crystal; symmetry; theory; result
BaZn2V2O8; R-3; ML-r2SCAN meta-GGA; mh 3.18 m₀
B₈H₂₂Na₂Ra; R3m; ML-r2SCAN+rVV10; mh 5.0 m₀
phenakite-type Be₂GeO₄; -; ML-r2SCAN+rVV10, averaged at 300 K; mean hole effective mass mh* 3.6 m₀
K5YO4; Pmmn; ML-r2SCAN meta-GGA; mh 7.6 m₀
FrBiMnCl6; P312; ML-r2SCAN+U+rVV10; mh 15.6 m₀
CaZn3V4O12; P-1; ML-r2SCAN+U; mh 4.4 m₀
ZnAl2Te2Se2; C2; ML-r2SCAN+rVV10; mh 0.65 m₀
HfN₁₄Si₉Sr; P3m1; ML-HSE06 with spin-orbit coupling where it matters, averaged at 300 K, over all directions; average effective mass of holes with the HSE06 hybrid functional 2.06 m₀
Cs₂F₂₀K₃Rb₅Zn₅; P3m1; ML-r2SCAN meta-GGA; mh 6.7 m₀
BaO₄Zn₃; P3₁21; ML-r2SCAN meta-GGA; mh 2.81 m₀
FH₅Sn₆; P4₃2₁2; ML-r2SCAN+rVV10; mh 0.60 m₀
Ag2CuP2O7; C2/c; ML-r2SCAN meta-GGA; mh 6.4 m₀
C₇H₁₁NO₈Sr; P1̄; ML-r2SCAN+rVV10; mh 11.1 m₀
Gd3ScO6; R-3; ML-r2SCAN meta-GGA; mh 5.9 m₀
CsO₆PaS; Imma; ML-r2SCAN meta-GGA; mh 2.57 m₀
C₉H₅ClN₂O₂; P1̄; ML-r2SCAN+rVV10; mh 6.3 m₀